Approximate values: calculated results with some random noise added.

The approximate r²SCAN+rVV10 with HSE06 band edges ΔEv (WSe2 relative to HfS2) for monolayer HfS2 stacked on monolayer WSe2 (remark: this method failed a lab check: barrier for holes) is about 1.5 eV.
At the approximate DFT-HSE06 level, the transition level ε(0/−) measured from the VBM for H at an interstitial site adjacent to Zn substituting for Cu (H_i–Zn_Cu) in cuprite cuprous oxide is 1.65 eV.
Estimated binding energy of the complex for neutral defects (positive means attraction) for Sn on In's site next to Te on As's site in CuAu-I ordered InGaAs2 (P-4m2, an ordered alloy) (approximate DFT-HSE06): -0.4 eV.
Entry for N substituting for O adjacent to In substituting for Hf (NO–InHf) in m-hafnium oxide: approximate DFT-HSE06 metastable transition level ε(3+/2+) measured from the VBM = about 1.57 eV.
Turning to La on Zr's site next to La on Zr's site in ZrSiO4 (I41/amd), the approximate DFT-r2SCAN binding energy of the complex for La_Zr (q = 0) + La_Zr (q = 0) → (La_Zr–La_Zr) (q = 0) (positive means attraction) amounts to about -0.1 eV.
In this work, the ΔEv (AlInAs2 relative to LiAlGe) for P-4m2 AlInAs2(100) [zincblende (110)] on a F-43m LiAlGe(110) substrate at the approximate r²SCAN+rVV10 with HSE06 band edges level is about -0.91 eV.
With exchange and correlation described by approximate DFT-r2SCAN, the binding energy of the complex for N_B (q = +1) + Si_B (q = +1) → (N_B–Si_B) (q = +2) (positive means attraction) for Si substituting for B adjacent to a N antisite on the B site (SiB–NB) in h-boron nitride (No. 194) is about -0.98 eV.
According to approximate DFT-HSE06, the metastable transition level ε(+/0) measured from the VBM for a Ga vacancy defect adjacent to Ca substituting for Ga (VGa–CaGa) in monoclinic gallium oxide (remark: Ca_Ga–v_Ga(0) can rearrange into a lower defect; Ca_Ga–v_Ga can rearrange into a lower defect) equals about 0.03 eV.
Evaluating the binding energy of the complex for C_N (q = +5) + Ga_Al (q = 0) → (C_N–Ga_Al) (q = +5) (positive means attraction) for Ga substituting for Al adjacent to C substituting for N (GaAl–CN) in w-aluminum nitride (remark: C_N–Ga_Al(+5) may not be converged; C_N(+5) may not be converged) with approximate DFT-HSE06 gives about 1.38 eV.
For Mg substituting for Ga adjacent to Mg substituting for Ga (MgGa–MgGa) in zinc-blende gallium phosphide, approximate DFT-HSE06 gives the transition level ε(−/2−) measured from the VBM as about 0.6 eV.
In the case of Ti migration by the vacancy mechanism in Ni (Fm-3m, fcc, on Ni's site, paired with a vacancy of Ni), the activation energy for diffusion from approximate DFT-r2SCAN is 3.05 eV.
Within the approximate DFT-r2SCAN approximation, the transition level ε(0/2−) measured from the VBM for O substituting for N adjacent to O substituting for N (ON–ON) in wurtzite aluminum nitride takes the value 4.3 eV.
